Values estimated by a neural network (not first-principles results)

compound	symmetry	system	method	remark	transition level above valence band (+1/0) [eV]
Dy2Ba3O6	I4/mmm	Ba_i	ML-r²SCAN with HSE06 band edges	further charges may be stable; 4f levels left out	3.7
ordered Mg0.25Zn0.75S	I-42m	Al_Zn	ML-r²SCAN with HSE06 band edges	further charges may be stable	3.6
ordered Mg0.2Cd0.8Te	I-4m2	Cr_Mg	ML-HSE	further charges may be stable	0.1
Ga2Sr3P4	C2/c	Ni_Sr	ML-HSE	further charges may be stable	0.0
Cd3SiO5	P4/nmm	P on Si's site	ML-HSE	further charges may be stable	2.6
Ti3O3N2	Cmcm	H_i	ML-HSE	further charges may be stable	2.8
AlTaO4	C2/m	F on O's site	ML-r²SCAN with HSE06 band edges	further charges may be stable	4.7
ScTaO4	Pnc2	F on O's site	ML-r²SCAN with HSE06 band edges	further charges may be stable	4.7
Ba2CaTeO6	Fm-3m	Sb on Te's site	ML-HSE	further charges may be stable	0.5
VS2H	P21/m	In_H	ML-r²SCAN+rVV10 with HSE06 band edges	further charges may be stable	0.8
SnGeO4	I41md	Zn on Sn's site	ML-HSE	further charges may be stable	0.2
ZnP2	P21/c	N_P	ML-HSE	further charges may be stable	0.0